| Compound | Space group | Method | Elastic modulus c<sub>11</sub> [GPa] |
|---|---|---|---|
| Cs2LaPuO6 | Fm-3m | ML-r²SCAN+U | 175 |
| TiH3N2 | P21 | ML-r2SCAN meta-GGA | 121 |
| Sr2Pd3CuGa4 | P-4m2 | ML-r2SCAN meta-GGA | 114 |
| GdBa<sub>2</sub>H<sub>7</sub> | P4<sub>1</sub>2<sub>1</sub>2, No. 92 | ML-r²SCAN and PBEsol+U | 80 |